Output of a DFT surrogate for materials that may not exist

| compound | space group | system | functional | remark | trap level Et − Ev (1-/0) [eV] |
|---|---|---|---|---|---|
| NaCa2EuAl3F17 | No. 1 | F vacancy (VF) | ML-r2SCAN with HSE06 band edges | further charges may be stable | 5.8 |